Estimates for ideal, clean interfaces

Task: estimate the ML-predicted r²SCAN+rVV10 result for tetragonal MoB(001) deposited on rhombohedral BiI3(0001) (remark: this method failed a lab check: work of separation).
Answer: work of separation (WoS) 0.5 J/m^2

Q: What does ML-predicted r²SCAN+rVV10 give for P-6m2 LiPd(10-10) on R-3m RbSmSe2(10-11) (remark: this method failed a lab check: work of separation)?
A: The work of separation (WoS) is 1.04 J/m^2.

Q: What does ML-predicted r²SCAN+rVV10 give for Fm-3m Ni(110) on I-43d Sc4C3(100) (remark: this method failed a lab check: work of separation)?
A: The work of separation (WoS) is 3.19 J/m^2.

Task: estimate the ML-predicted r²SCAN+rVV10 result for face-centered cubic Au(100) deposited on orthorhombic BaZnF4(010) (remark: this method failed a lab check: work of separation).
Answer: work of separation (WoS) 0.44 J/m^2